Estimates from a network trained on simulations for materials that may not exist (not first-principles results):

orthorhombic Co5NiZn6 (No. 65) | ML-r2SCAN | formation energy from the elements: -0.03 eV atom⁻¹
amorphous Si69Al31 oxide | ML-r2SCAN (remark: a learned potential made the glass) | static dielectric constant: 4.66
tetragonal Al4CaO12Sb2 (No. 87), (3 2 1) slab, from the bulk band edges | ML-r2SCAN | VBM depth below vacuum: 7.41 eV
Ga(010) on BaO(001) (rock salt structure) | ML-r²SCAN+rVV10 (remark: this method failed a lab check) | interface separation energy: 0.81 J/m2
rhombohedral Mg2Se2Te2Yb3 (No. 166) | ML-HSE06 | predicted VBM–CBM gap: 1.24 eV
orthorhombic Mg3O7Sn2 (No. 36), (1 0 0) slab, from the bulk band edges | ML-r2SCAN | VBM depth below vacuum: 6.95 eV
interface between Hf4CuSi4 and zinc oxide (0001) | ML-r²SCAN with HSE06 band edges (remark: this method failed a lab check) | Schottky barrier to the conduction band: -0.90 eV
Ga3Tl5O12 (R3), temperature: 300 | ML-r2SCAN | lattice contribution to the thermal conductivity at 300 K (directional average, single isotope per element, r2SCAN + BTE): 2.38 W m⁻¹ K⁻¹
Pnnm PtO2(010) on P-4m2 AlInAs2(100) [zincblende (110)] | ML-r²SCAN+rVV10 (remark: this method failed a lab check) | work of separation per unit area: 3.17 J/m2
1L tin disulfide supported on zirconium silicon selenide | ML-r²SCAN+rVV10 | unrelaxed work of separation W_sep: 0.23 J/m2
monoclinic K2Re3Te6 (No. 15) | ML-r2SCAN | CBM effective mass: 1.53 m_e
monolayer WSSe (Se side down) on Al(100) | ML-r²SCAN+rVV10 with HSE06 band edges (remark: this method failed a lab check) | Schottky barrier to the conduction band: 1.07 eV
amorphous Al0.4Y0.26Ta0.18Si0.16O1.76 | ML-r2SCAN (remark: a learned potential made the glass) | energy of formation per atom: -3.25 eV atom⁻¹
amorphous In39Sn27Ga22Na12 oxide | ML-r²SCAN+rVV10 (remark: a learned potential made the glass) | ΔE_form: -1.84 eV atom⁻¹
hexagonal Sn (No. 194), dilute Ge solute | ML-r2SCAN | ΔH_sol (elemental solute reference): 0.45 eV
interface between LaNi3 and indium arsenide (001) | ML-r2SCAN | interfacial energy σ: -1.10 J/m2
orthorhombic Cu4Se8Si9Ti3 (No. 63), neutral Cu monovacancy, Cu-rich | ML-r2SCAN | defect formation enthalpy ΔH_f: 0.50 eV
hexagonal Ge3Nb5 (No. 193), (11-22) slab | ML-r2SCAN | E_surf: 1.88 J/m2
orthorhombic FeO7SbY2 (No. 74), (0 1 0) slab | ML-r²SCAN+U | VBM depth below vacuum: 5.36 eV
orthorhombic Li2S4SnZn (No. 31) | ML-G0W0 with spin-orbit coupling | predicted VBM–CBM gap: 3.69 eV
amorphous Ca2Er2O5 on 4H-SiC | ML-r²SCAN with hybrid band edges (remark: a learned potential made the glass; this method failed a lab check; 4f levels left out) | conduction band offset (CBO, the insulator relative to the semiconductor): -0.39 eV
rutile ruthenium dioxide (100) deposited on orthorhombic Ag2BaSnS4(010) | ML-r²SCAN+rVV10 with HSE06 band edges (remark: this method failed a lab check) | Schottky barrier to the conduction band: 1.24 eV
triclinic O10Si3SrY2 (No. 2), Zr replacing Y | ML-r²SCAN with HSE06 band edges (remark: further charges may be stable) | E(0/−) - E_VBM: 6.39 eV
triclinic AuCuZn6 (No. 2), (1 0 0) slab | ML-r2SCAN | E_surf: 0.92 J/m2
Y0.5La0.5InO3/lanthanum scandate grown on Ba0.5Pb0.5TiO3(001) | an ML model of a dielectric-dependent hybrid+SOC (remark: this method failed a lab check) | VBO (first layer − the second layer): 0.14 eV
orthorhombic Dy3Ga16In8Ti2Y4 (No. 42) | ML-r2SCAN | resistivity ρ at 300 K: 37.1 μΩ·cm
Zr2Cu2As3 (R-3m), (10-11) surface | ML-RPBE | O adsorption energy (RPBE): -0.36 eV
bilayer of FeIn2S4 | ML-r²SCAN+rVV10 (remark: this method failed a lab check) | separation energy per unit area: 0.318 J/m2
ScN (Immm), Ge on Sc's site | ML-r²SCAN with HSE06 band edges (remark: further charges may be stable) | E(0/−) - E_VBM: 1.16 eV
cubic Ga3Mn (No. 221), Mn and Ga on each other's sites, charge: 0 | ML-r2SCAN | site-exchange energy for two neighboring atoms: 1.21 eV
Fm-3m TiN(100) on P21/m ZrS3(001) | ML-r²SCAN+rVV10 (remark: this method failed a lab check) | work of separation per unit area: 0.99 J/m2
C20H28Br2N8 (P-1) | ML-r²SCAN+U+rVV10 (remark: without LO-TO splitting) | maximum zone-center phonon frequency (no LO-TO splitting): 3260 cm-1